# Learned estimates of DFT results for materials that may not exist (not calculations)

When Al2O3-Y2O3-SiO2 glass (molar ratio 72.6:16:11.3) is calculated with ML-r²SCAN with HSE06's shift (remark: a learned potential made the glass; this method failed a lab check), the estimated Tauc band gap is 5.90 eV.